amorphous Ti₅₃Ge₃₁Se₁₆ (at.%) was studied in ML-r2SCAN+rVV10 (remark: a learned potential made the glass), where its Young's modulus equals 108 GPa. Within ML-r2SCAN+rVV10, amorphous Si61Al28K11 oxide (remark: a learned potential made the glass) is found to have a Young's modulus of 63 GPa. amorphous Hf51Ca40Ti9 oxide was studied in ML-r2SCAN+rVV10 (remark: a learned potential made the glass), where its Young's modulus equals 108 GPa. amorphous (SnO₂)₀.₄₉₅(HfO₂)₀.₂₉₅(GeO₂)₀.₁₅₈(Ga₂O₃)₀.₀₅₃ was studied in ML-r2SCAN+rVV10 (remark: a learned potential made the glass), where its Young's modulus equals 124 GPa. Within ML-r²SCAN, amorphous B93La7 (remark: a learned potential made the glass; the modulus is about 15% above a fully relaxed glass's) is found to have a Young's modulus of 209 GPa. amorphous Ag48Bi46In6 oxide was studied in ML-r2SCAN+rVV10 (remark: a learned potential made the glass), where its Young's modulus equals 44.2 GPa. Co₈₃Na₁₇ glass (at.%) was studied in ML-r²SCAN (remark: a learned potential made the glass; the modulus is about 15% above a fully relaxed glass's), where its Young's modulus equals 84 GPa. Within ML-r2SCAN+rVV10, amorphous (SiO₂)₀.₇₇₃(La₂O₃)₀.₁₅₃(B₂O₃)₀.₀₇₄ (remark: a learned potential made the glass) is found to have a Young's modulus of 63 GPa. amorphous HfO₂–Bi₂O₃–Sc₂O₃–Al₂O₃ (86.4 mol% HfO₂, 6.2 mol% Bi₂O₃, 5.1 mol% Sc₂O₃, 2.3 mol% Al₂O₃) was studied in ML-r2SCAN+rVV10 (remark: a learned potential made the glass), where its Young's modulus equals 134 GPa. amorphous B₉₀N₁₀ (mass density 2.847 g cm⁻³) was studied in ML-r2SCAN+rVV10 (remark: a learned potential made the glass), where its Young's modulus equals 515 GPa. amorphous In73Zn21Ge6 oxide was studied in ML-r2SCAN+rVV10 (remark: a learned potential made the glass), where its Young's modulus equals 104 GPa. Within ML-r2SCAN+rVV10, amorphous Zr₀.₇₇Hf₀.₁Al₀.₀₈Si₀.₀₅O₀.₈₈N₀.₇₂ (remark: a learned potential made the glass) is found to have a Young's modulus of 152 GPa. amorphous B₃₇C₃₉N₂₄ (at.%, mass density 2.604 g cm⁻³) was studied in ML-r2SCAN+rVV10 (remark: a learned potential made the glass), where its Young's modulus equals 333 GPa. amorphous Te53Zn32Hf15 oxide was studied in ML-r2SCAN+rVV10 (remark: a learned potential made the glass), where its Young's modulus equals 59 GPa. W₈₂Cu₁₈ glass (at.%) was studied in ML-r²SCAN (remark: a learned potential made the glass; the modulus is about 15% above a fully relaxed glass's), where its Young's modulus equals 203 GPa. Within ML-r2SCAN+rVV10, amorphous (SiO₂)₀.₇₅(B₂O₃)₀.₂₀₆(K₂O)₀.₀₄₄ (remark: a learned potential made the glass) is found to have a Young's modulus of 42.1 GPa. Within ML-r2SCAN+rVV10, amorphous Fe71W20Ge9 oxide (remark: a learned potential made the glass) is found to have a Young's modulus of 68 GPa. Within ML-r2SCAN+rVV10, amorphous P66Mo34 oxide (remark: a learned potential made the glass) is found to have a Young's modulus of 49.1 GPa. Within ML-r2SCAN+rVV10, amorphous Ta45Al34Hf21 oxide (remark: a learned potential made the glass) is found to have a Young's modulus of 117 GPa. amorphous (Y₂O₃)₀.₃₃₁(Ta₂O₅)₀.₂₈₂(BaO)₀.₃₈₇ was studied in ML-r2SCAN+rVV10 (remark: a learned potential made the glass), where its Young's modulus equals 78 GPa. amorphous Se57Zr28Ti10Bi5 oxide was studied in ML-r2SCAN+rVV10 (remark: a learned potential made the glass), where its Young's modulus equals 54 GPa. Within ML-r2SCAN+rVV10, amorphous Si₄₅S₅₅ (at.%) (remark: a learned potential made the glass) is found to have a Young's modulus of 22.9 GPa. Within ML-r2SCAN+rVV10, amorphous In₂O₃–Ga₂O₃–SnO₂ (40.5 mol% In₂O₃, 24.8 mol% Ga₂O₃, 34.7 mol% SnO₂) (remark: a learned potential made the glass) is found to have a Young's modulus of 115 GPa. Within ML-r²SCAN, amorphous W39Ni27P28B6 (remark: a learned potential made the glass; the modulus is about 15% above a fully relaxed glass's) is found to have a Young's modulus of 183 GPa.